Estimates for ideal, clean interfaces

ML-r²SCAN+rVV10 gives orthorhombic lanthanum ferrite (110) grown on monoclinic tantalum pentoxide (100) a work of separation of 1.87 J/m².
ML-r²SCAN+rVV10 gives L12 NbRh3(100) grown on hexagonal magnesium telluride (11-20) (remark: this method failed a lab check: work of separation) a work of separation of 2.18 J/m².
ML-r²SCAN+rVV10 gives orthorhombic molybdenum diphosphide (010) grown on cuprite cuprous oxide (111) (remark: this method failed a lab check: work of separation) a work of separation of 1.67 J/m².
ML-r²SCAN+rVV10 gives hexagonal carbon(0001) grown on rhombohedral antimony(0001) a work of separation of 0.28 J/m².
ML-r²SCAN+rVV10 gives hexagonal lead iodide (0001) grown on rhombohedral thallium antimony telluride (0001) a work of separation of 0.21 J/m².
ML-r²SCAN+rVV10 predicts that tetragonal Ba2HfS4(001) grown on sillenite-type bismuth silicon oxide (100) has a work of separation of 0.7 J/m².
ML-r²SCAN+rVV10 predicts that full-Heusler Co2MnGe(110) grown on cubic ceria(110) (remark: this method failed a lab check: work of separation) has a work of separation of 2.34 J/m².
ML-r²SCAN+rVV10 predicts that Pm-3m ScAl3(110) on P6/mmm ZrB2(10-11) has a work of separation of 2.81 J/m².
ML-r²SCAN+rVV10 predicts that rhombohedral KPrTe2(10-14) grown on cubic SiC2N4(100) has a work of separation of 0.67 J/m².
ML-r²SCAN+rVV10 gives I-42d CuGaSe2(110) on Ibam Na3AgO2(011) a work of separation of 0.78 J/m².
ML-r²SCAN+rVV10 gives R-3m NiCl2(0001) on R-3c AlF3(01-12) a work of separation of 0.16 J/m².
ML-r²SCAN+rVV10 predicts that Cu3Au-type VIr3(100) grown on orthorhombic K2PtS2(011) (remark: this method failed a lab check: work of separation) has a work of separation of 1.33 J/m².